Bi(0001) on Sr-ended SrHfO3(010) (orthorhombic perovskite structure)
functional: ML-r²SCAN+rVV10
remark: this method failed a lab check
interfacial work of separation: 0.36 J m⁻²

RuAl(110)/B-type pentoxide-structured Nb2O5(110) interface
functional: ML-r²SCAN+rVV10
remark: this method failed a lab check
interfacial work of separation: 1.33 J m⁻²

Ti(0001) on Nb2O5(111) (B-type pentoxide structure)
functional: ML-r²SCAN+rVV10
remark: this method failed a lab check
interfacial work of separation: 3.93 J m⁻²

Sc(0001)/Ru-ended caesium chloride-structured RuSi(111) interface
functional: ML-r²SCAN+rVV10
remark: this method failed a lab check
interfacial work of separation: 4.02 J m⁻²

CuAu(101) on Ti5Si3(10−10) (Mn5Si3 structure)
functional: ML-r²SCAN+rVV10
remark: this method failed a lab check
interfacial work of separation: 3.14 J m⁻²

Cu3Au(111)/Mo-ended cubic perovskite-structured SrMoO3(001) interface
functional: ML-r²SCAN+rVV10
remark: this method failed a lab check
interfacial work of separation: 1.63 J m⁻²

Pb(111)/N-ended TaN(11−21) (ε-TaN type) interface
functional: ML-r²SCAN+rVV10
remark: this method failed a lab check
interfacial work of separation: 1.20 J m⁻²

CuPd(110)/rock salt-structured HfN(001) interface
functional: ML-r²SCAN+rVV10
remark: this method failed a lab check
interfacial work of separation: 3.37 J m⁻²

Ni(111)/Sn-ended 211 MAX-structured Zr2SnC(0001) interface
functional: ML-r²SCAN+rVV10
remark: this method failed a lab check
interfacial work of separation: 3.30 J m⁻²

Sr(111)/CrB-structured TaB(111) interface
functional: ML-r²SCAN+rVV10
remark: this method failed a lab check
interfacial work of separation: 2.01 J m⁻²

Ag(111) on CaTiO3(100) (orthorhombic perovskite structure)
functional: ML-r²SCAN+rVV10
remark: this method failed a lab check
interfacial work of separation: 0.71 J m⁻²

Pt3Sn(111)/Ta-ended TaN(10−12) (tungsten carbide type) interface
functional: ML-r²SCAN+rVV10
remark: this method failed a lab check
interfacial work of separation: 4.38 J m⁻²

Cu(001)/TiAl-ended antiperovskite-structured Ti3AlN(001) interface
functional: ML-r²SCAN+rVV10
remark: this method failed a lab check
interfacial work of separation: 3.28 J m⁻²

CuPd(110) on RhSi(001) (FeSi structure)
functional: ML-r²SCAN+rVV10
remark: this method failed a lab check
interfacial work of separation: 3.34 J m⁻²

Re(0001)/anti-CdI2-structured Ta2C(01−12) interface
functional: ML-r²SCAN+rVV10
remark: this method failed a lab check
interfacial work of separation: 4.31 J m⁻²

Al(001)/rock salt-structured NbC(110) interface
functional: ML-r²SCAN+rVV10
remark: this method failed a lab check
interfacial work of separation: 3.54 J m⁻²

NiAl(110) on B-ended AlB2(0001) (aluminium diboride structure)
functional: ML-r²SCAN+rVV10
remark: this method failed a lab check
interfacial work of separation: 3.14 J m⁻²

Ti(0001)/V-ended 211 MAX-structured V2AlC(0001) interface
functional: ML-r²SCAN+rVV10
remark: this method failed a lab check
interfacial work of separation: 4.88 J m⁻²

Cu(111)/Si-ended X1 oxyorthosilicate-structured La2SiO5(010) interface
functional: ML-r²SCAN+rVV10
remark: this method failed a lab check
interfacial work of separation: 0.82 J m⁻²

In(101)/MnP-structured PtSi(011) interface
functional: ML-r²SCAN+rVV10
remark: this method failed a lab check
interfacial work of separation: 1.62 J m⁻²

Sb(0001)/rutile-structured OsO2(101) interface
functional: ML-r²SCAN+rVV10
remark: this method failed a lab check
interfacial work of separation: 0.83 J m⁻²

Al(111)/rhombohedral perovskite-structured LaAlO3(10−10) interface
functional: ML-r²SCAN+rVV10
remark: this method failed a lab check
interfacial work of separation: 0.99 J m⁻²

CuZn(110)/sinoite-structured Si2N2O(110) interface
functional: ML-r²SCAN+rVV10
remark: this method failed a lab check
interfacial work of separation: 1.58 J m⁻²

Ir(111)/ζ-Fe2N-structured Mo2C(111) interface
functional: ML-r²SCAN+rVV10
remark: this method failed a lab check
interfacial work of separation: 4.19 J m⁻²

Li(110)/CrB-structured TaB(101) interface
functional: ML-r²SCAN+rVV10
remark: this method failed a lab check
interfacial work of separation: 2.30 J m⁻²

Ga(010)/fluorite-structured BaF2(110) interface
functional: ML-r²SCAN+rVV10
remark: this method failed a lab check
interfacial work of separation: 0.34 J m⁻²

Ag(111)/andalusite-structured Al2SiO5(001) interface
functional: ML-r²SCAN+rVV10
remark: this method failed a lab check
interfacial work of separation: 0.68 J m⁻²

Zn(0001)/monazite-structured LaPO4(010) interface
functional: ML-r²SCAN+rVV10
remark: this method failed a lab check
interfacial work of separation: 0.43 J m⁻²

Cr(110)/rock salt-structured LiCl(001) interface
functional: ML-r²SCAN+rVV10
remark: this method failed a lab check
interfacial work of separation: 0.47 J m⁻²

Pt3Sn(111)/fluorite-structured BaF2(111) interface
functional: ML-r²SCAN+rVV10
remark: this method failed a lab check
interfacial work of separation: 0.53 J m⁻²

Ca(111)/monoclinic tungsten trioxide-structured WO3(−101) interface
functional: ML-r²SCAN+rVV10
remark: this method failed a lab check
interfacial work of separation: 3.26 J m⁻²

Pd(001) on B-ended MoB2(0001) (rhombohedral MoB2 structure)
functional: ML-r²SCAN+rVV10
remark: this method failed a lab check
interfacial work of separation: 4.09 J m⁻²